- NiCu5Ga2 (Pbam): ML-DFT-r2SCAN formation energy -0.12 eV per atom
- LiBiS2 (P3112): ML-DFT-r2SCAN formation energy -0.83 eV per atom
- Ca4Gd3Co11B4C3 (Cm): ML-DFT-r2SCAN formation energy -0.18 eV per atom
- KTlI2O6 (C2): ML-DFT-r2SCAN formation energy -0.73 eV per atom